These calculated values have been blurred a little, so none is exact.

The approximate r2SCAN meta-GGA value of the lowest energy found relative to the nearest pair (charge 0, 4.47 Å apart) for the Nb_Zr–N_O complex in monoclinic O2Zr is about 0.4 eV.
For reference, the approximate HSE06 hybrid DFT binding energy (positive if they attract) (between neutral defects) for the Y_Hf–C_O complex in ordered Hf0.5Zr0.5O2 (Pc, modeled as an ordered alloy) is 2.2 eV.
In approximate r2SCAN meta-GGA, the segregation energy (from the interior of Si0.5Ge0.5) associated with Be replacing Ge or Si at the interface between Si0.5Ge0.5 and the Si(110) substrate (2D concentration of 1.19×10¹⁴ atoms per cm²) (remark: the alloy is an ordered stand-in) is 0.07 eV.
For a system consisting of Be on Al's site next to Si on Al's site in wurtzite AlN (P63mc), the approximate r2SCAN meta-GGA lowest energy found relative to the nearest pair (charge 0, 4.37 Å apart) is 0.30 eV.
Within the approximate r2SCAN (VASP, on a learned potential's structure, coarse mesh) approximation, the segregation energy per defect for a Σ11(113) grain boundary in Rh with P for its roomy atom takes the value -0.76 eV.
For a cubic cadmium selenide (110)/cubic hafnium oxide (110) junction, we find the approximate r2SCAN+rVV10 with HSE06 band edges valence offset (film less substrate) to be about 1.87 eV.
If approximate r2SCAN meta-GGA is used for Ta-vacancy-assisted migration of Ta-site Cu in WC-type NTa (remark: 2 of the search's elastic bands or relaxations gave no result, which could hide a lower path), the resulting upper bound on the migration barrier (in all three dimensions) is about 4.4 eV.
The approximate HSE06 hybrid DFT result for the partition energy (inside In0.5Al0.5As less inside In0.5Ga0.5As) of phosphorus occupying the arsenic site at the boundary between the In0.5Al0.5As layer and the underlying In0.5Ga0.5As(001) (2D concentration of 1.44×10¹⁴ atoms per cm²) is about 0.0 eV.
The approximate r2SCAN+rVV10 with HSE06 band edges value of the conduction offset (film less substrate) for an indium antimonide (110)/bismuth indate (100) junction is -1.37 eV.
Approximate HSE06 hybrid DFT binding energy (positive if they attract) (between neutral defects) for Al on Si's site next to Mg on Si's site in beta-Si3N4 (P63/m): about 1.00 eV.
The approximate HSE06 hybrid DFT prediction for the binding energy (positive if they attract) (between neutral defects) of the K_i–Hf_Si complex in α-quartz O2Si (P3221) (remark: the host may rearrange around Hf_Si–K_i(0)) is about 1.00 eV.
System: a substitutional Zn impurity (Al or In site) at the In0.5Al0.5As/InP(001) interface (2D concentration of 1.43×10¹⁴ atoms per cm²); functional: approximate r2SCAN meta-GGA; energy relative to the main interface site (in place of In, in the interior of InP): about 0.1 eV.
Checked the approximate HSE06 hybrid DFT transition level above valence band (+2/0) for the Ti_In–N_O complex in cubic In2O3 and got about 1.50 eV.
